## VGa2Co2CuB2 (P4/mmm)
ML-DFT-r2SCAN results
modulus of rigidity: 94 GPa

## BiK$_2$SbTe$_4$ (P2/m)
ML-r2SCAN+rVV10 results
modulus of rigidity: 18.7 GPa

## MgV$_6$Zn$_2$Ga$_4$O$_{20}$ (P1)
ML-r2SCAN+U results
modulus of rigidity: 61 GPa

## VW$_3$ (Fm$\bar{3}$m)
ML-r2SCAN+rVV10 results
modulus of rigidity: 129 GPa

## Zn6P (P63/mmc)
ML-DFT-r2SCAN results
modulus of rigidity: 30.7 GPa

## Tm5DyRu6 (Immm)
ML-DFT-r2SCAN results
modulus of rigidity: 57 GPa

## RhCu (R$\bar{3}$m)
ML-DFT-r2SCAN results
modulus of rigidity: 90 GPa

## Al2Fe9Ag2Au3 (P1)
ML-DFT-r2SCAN results
modulus of rigidity: 44.7 GPa

## Zn$_2$TaCo$_3$ (P4/mmm)
ML-DFT-r2SCAN results
modulus of rigidity: 82 GPa

## Pd$_3$Mn$_2$ (Cmmm)
ML-DFT-r2SCAN results
modulus of rigidity: 63 GPa

## Ba$_2$GeAs$_3$S$_7$ (Cm)
ML-r2SCAN+rVV10 results
modulus of rigidity: 13.1 GPa

## Ba4Mg4AgAs5 (P-1)
ML-r2SCAN+rVV10 results
modulus of rigidity: 28.0 GPa